Output of a DFT surrogate (not first-principles results)

Crystal	Symmetry	Case	Theory	Remark	Result
Rh2Sr3Si4	C2/m, no. 12	-	ML-DFT-r2SCAN	-	plasma frequency 3.2 eV
YGe(111)/Sr3V2O8(01-12) interface	-	-	ML-r²SCAN+rVV10	this method failed a lab check	work of separation 1.1 J/m²
LiAsSe	Pnma, no. 62	(100)-oriented surface	an ML model of the study of adsorption in HSE06 (starting from r²SCAN's structures)	-	adsorption energy of NH3 by HSE06 -0.6 eV
MgCe2Rb2Se6	C2/m, no. 12	-	ML-r²SCAN+rVV10	-	shear modulus 16 GPa